Compound	Space group	Method	Result
FeTe2	P-3m1	ML-r²SCAN	plasma energy in r2SCAN 3.91 eV
AlGa2Ru3	No. 65	ML-r²SCAN	plasma frequency 6.83 eV